Surrogate-model predictions

Q: What does ML-estimated HSE06 give for substitutional As on the O sublattice diffusing with a O vacancy, q = -1 in garnet Y3Al5O12?
A: The hopping barrier for long-range diffusion is 3.65 eV.

Task: estimate the surrogate HSE06 hybrid DFT result for vanadium migration by the interstitial mechanism in SiC (P63mc) (4H, charge +2).
Answer: migration barrier 3.19 eV

Task: estimate the ML-estimated r2SCAN result for Mg-site La with an adjacent Mg vacancy in the -1 charge state in MgO (rock-salt).
Answer: diffusion barrier 3.1 eV

Q: What does ML-predicted HSE06 give for migration of interstitial Sn in WSe2 (P63/mmc) (bulk 2H, charge +2)?
A: The diffusion barrier is 1.45 eV.